Values estimated by a neural network for known or invented materials:

We ran ML-HSE on Sr2CdGaTe5 (space group P-4m2) and found that its predicted band gap is 0.00 eV.
When trigonal SiO2(01-11) with a CdGeAs2(101) overlayer, fit 2 is calculated with ML-r2SCAN+rVV10 with HSE06 band edges, the VBM of CdGeAs2 relative to SiO2 is 3.99 eV.
When CuSnSbTe3 (space group P21/m, monoclinic) is calculated with ML-r2SCAN+rVV10, the bulk modulus K is 34.0 GPa.
We ran ML-HSE on a-Ge0.77S0.13Si0.1 (remark: a learned potential made the glass) and found that its predicted E_g (without band tails) is 1.58 eV.